Estimates for ideal, clean interfaces

Q: What does estimated r2SCAN+rVV10 give for trigonal HfS2(0001)/hexagonal ZnS(10-10) [4H polytype]?
A: The work of separation per unit area is 0.3 J/m2.

Task: estimate the estimated r2SCAN+rVV10 result for Immm Nb3B4(001) on P63/mmc Mg(10-10).
Answer: work of separation per unit area 2.81 J/m2

Q: What does estimated r2SCAN+rVV10 give for antiperovskite Sr3BiN(100)/orthorhombic Ba2ZnBi2(010)?
A: The work of separation per unit area is 0.81 J/m2.

Task: estimate the estimated r2SCAN+rVV10 result for P6/mmm La10Si8O3(10-10) on P63/mmc Ti2InN(0001).
Answer: work of separation per unit area 2.77 J/m2